Values estimated by a neural network for known or invented materials (not calculations)

ML-DFT-r2SCAN gives Al and Na on each other's sites in Na5Al32Ge4 [P4mm] (charge: 0) an antisite pair formation energy (nearby sites) of 1.0 eV.
ML-DFT-r2SCAN predicts that Al and Fe on each other's sites in FeCo6Al5 [Cmmm] (charge: 0) has an antisite pair formation energy (nearby sites) of 0.0 eV.
ML-r2SCAN+rVV10 gives Ca and La on each other's sites in RbCaLaI6 [P-31c] (charge: 0) an antisite pair formation energy (nearby sites) of 0.3 eV.
ML-DFT-r2SCAN gives Ge and Rb on each other's sites in Rb6Nb7Ge4 [Pnma] (charge: 0) an antisite pair formation energy (nearby sites) of 2.2 eV.